Estimates for ideal, clean interfaces

With ML-estimated r2SCAN+rVV10, we obtain for a film of Pnma Ni2Ge (100) on R-3m RbDyO2 (10-14) (remark: this method failed a lab check: work of separation) an ideal work of separation (W_sep) of 1.32 J m-2. Calculations on a film of Pbcn Mo2C (101) on Pbcn MgTe2O5 (010) with ML-estimated r2SCAN+rVV10 (remark: this method failed a lab check: work of separation) yield an ideal work of separation (W_sep) of 2.22 J m-2. Calculations on the LaPO4 (001) (monazite structure)/Ag (111) interface with ML-estimated r2SCAN+rVV10 (remark: this method failed a lab check: a work of adhesion's change between two substrates) yield a separation work of 0.59 J m-2. With ML-estimated r2SCAN+rVV10, we obtain for a film of Fm-3m Tl2PtCl6 (110) on R3m BaTiO3 (11-20) an ideal work of separation (W_sep) of 0.4 J m-2. Calculations on a film of P63/mmc Ru (0001) on Pnma CoB (110) with ML-estimated r2SCAN+rVV10 yield an ideal work of separation (W_sep) of 4.72 J m-2. With ML-estimated r2SCAN+rVV10, we obtain for a film of I4/mcm Cr5B3 (101) on P6/mmm LaZn5 (10-10) an ideal work of separation (W_sep) of 3.67 J m-2. With ML-estimated r2SCAN+rVV10, we obtain for a film of Pm-3m YMg (110) on Fm-3m Li3Sb (110) (remark: this method failed a lab check: work of separation) an ideal work of separation (W_sep) of 1.32 J m-2. Calculations on a film of I41/amd YSi2 (001) on Cmme Pb2OClF (010) with ML-estimated r2SCAN+rVV10 (remark: this method failed a lab check: work of separation) yield an ideal work of separation (W_sep) of 0.65 J m-2.